Surrogate-model predictions

1. monoclinic HfO2, substitutional molybdenum on the hafnium sublattice paired with a manganese interstitial: surrogate HSE06 binding energy (positive if they attract) (between neutral defects) 0.48 eV